None of the values below was calculated or measured; each is a machine-learned estimate of what the named method would yield. Some random noise has been added.

What does estimated r²SCAN give for the interfacial segregation energy (energy at the preferred interface site, taking the semiconductor interior as zero) of the Sc$_2$Pt/Si(110) interface with Se on the Si sublattice (remark: an idealized interface)? -2.13 eV.
This section concerns Si on N's site next to interstitial Ag in BN (F-43m), whose binding energy (positive if they attract) (between neutral defects) in estimated HSE is 6.04 eV.
Checked the estimated r2SCAN+rVV10 relaxed film-substrate work of separation for the Ag(001)/W$_2$C(111) interface with C impurities at 1.4e15 cm⁻² (remark: this method has passed no lab check, and failed one on pairs that react) and got 1.5 J/m2.
The estimated r²SCAN dopant segregation energy (positive if the dopant prefers the semiconductor interior to every interface site) for the Ni_i defect at the interface between WSi$_2$ and Si(001) (remark: an idealized interface) is -1.84 eV.
The predicted binding energy (positive if they attract) (between neutral defects) for Hf on Ge's site next to Sr on Si's site in zinc-blende SiGe (F-43m, an ordered alloy), using estimated HSE, is 2.7 eV.
We consider the Bi(0001)-on-tungsten carbide-structured TaN(10$\bar{1}$0) interface carrying Cl at a dose of 1.3e15 cm^-2 (remark: not checked against measurements), for which the estimated r²SCAN relaxed separation energy per unit area is 0.95 J/m2.
In estimated HSE, the complex binding energy for neutral pair from neutral constituents (positive = bound) associated with a pair made of the O self-interstitial and B replacing Zn in B4 ZnO is about 2.03 eV.
We consider a F–S defect pair (F_O–S_O) in o-hafnium oxide (Pca21), for which the estimated HSE complex binding energy (neutral defects, energy cost of separating the pair) is -0.1 eV.
